Ti2Pd on SiGe(110) was studied in ML-r2SCAN with HSE06 band edges (remark: this method failed a lab check), where its Schottky barrier to the conduction band equals 0.6 eV.

VPt2/ZnO(10-10) was studied in ML-r2SCAN with HSE06 band edges (remark: this method failed a lab check), where its Schottky barrier to the conduction band equals -0.1 eV.